Values estimated by a neural network (not first-principles results):

When VSe (P4/nmm) is calculated with ML-r²SCAN+rVV10, the ZPE is 36 meV/atom. When Ba4Te3O (P2/c) is calculated with ML-r²SCAN + SOC, the conduction-band spin splitting is 0 meV.